# Approximate values from a learned model for possibly hypothetical materials

Compound, Theory, Remark, Estimated E_Tauc [eV]
"melt-quenched amorphous silicon boron zirconium oxide (B/(Si+B+Zr) = 0.25, Zr/(Si+B+Zr) = 0.15)", ML-r2SCAN with HSE06's shift, a learned potential made the glass; this method failed a lab check, 6.1
"melt-quenched amorphous Te-H-As-Sb (11 at.% H, 8 at.% As and 3 at.% Sb, balance Te)", ML-r2SCAN with HSE06's shift, a learned potential made the glass; this method failed a lab check, 0.7
"melt-quenched amorphous Se-Hf-Sb-S (27 at.% Hf, 17 at.% Sb and 13 at.% S, balance Se)", ML-r2SCAN with HSE06's shift, a learned potential made the glass; this method failed a lab check, 1.7
amorphous S78Ba22 oxide, ML-r2SCAN with HSE06's shift, a learned potential made the glass; this method failed a lab check, 6.5